{"compound": "a-Ta0.67Al0.33O2.17", "method": "ML-r2SCAN+rVV10", "remark": "a learned potential made the glass", "density [g/cm³]": 6.5}
{"compound": "a-Hf0.67Zr0.22Sr0.11O1.89", "method": "ML-r2SCAN+rVV10", "remark": "a learned potential made the glass", "density [g/cm³]": 8.0}
{"compound": "a-B14Ni11Si75", "method": "ML-r²SCAN", "remark": "a learned potential made the glass", "density [g/cm³]": 4.1}
{"compound": "amorphous Te70Si17Al13 oxynitride with 50% N", "method": "ML-r2SCAN+rVV10", "remark": "a learned potential made the glass", "density [g/cm³]": 4.7}
{"compound": "a-La0.33Sc0.29Ti0.24Zr0.14O1.69", "method": "ML-r2SCAN+rVV10", "remark": "a learned potential made the glass", "density [g/cm³]": 5.1}
{"compound": "amorphous Sb58Ge16Te21Se5", "method": "ML-r2SCAN+rVV10", "remark": "a learned potential made the glass", "density [g/cm³]": 5.9}
{"compound": "a-La0.38Al0.22Zr0.22Ta0.18O1.79", "method": "ML-r2SCAN+rVV10", "remark": "a learned potential made the glass", "density [g/cm³]": 6.0}
{"compound": "a-Al0.72Hf0.17Y0.11OxNy (N/(N+O) = 0.44)", "method": "ML-r2SCAN+rVV10", "remark": "a learned potential made the glass", "density [g/cm³]": 4.8}
{"compound": "amorphous Ga47In28Sn25 oxide", "method": "ML-r2SCAN+rVV10", "remark": "a learned potential made the glass", "density [g/cm³]": 6.1}
{"compound": "amorphous Sn83Se9La8 oxide", "method": "ML-r2SCAN+rVV10", "remark": "a learned potential made the glass", "density [g/cm³]": 6.3}
{"compound": "a-Si0.74Ge0.26O2", "method": "ML-r2SCAN+rVV10", "remark": "a learned potential made the glass", "density [g/cm³]": 2.6}
{"compound": "amorphous Sc43B25Zn18Al14 oxide", "method": "ML-r2SCAN+rVV10", "remark": "a learned potential made the glass", "density [g/cm³]": 3.6}
{"compound": "amorphous La54Zr39Cu7 oxide", "method": "ML-r2SCAN+rVV10", "remark": "a learned potential made the glass", "density [g/cm³]": 5.9}
{"compound": "Al8Co18W74 amorphous alloy", "method": "ML-r²SCAN", "remark": "a learned potential made the glass", "density [g/cm³]": 16.2}
{"compound": "a-P0.58Hf0.24Si0.18O2.29", "method": "ML-r2SCAN+rVV10", "remark": "a learned potential made the glass", "density [g/cm³]": 3.7}
{"compound": "a-Si0.87Ba0.13OxNy (N/(N+O) = 0.06)", "method": "ML-r2SCAN+rVV10", "remark": "a learned potential made the glass", "density [g/cm³]": 2.8}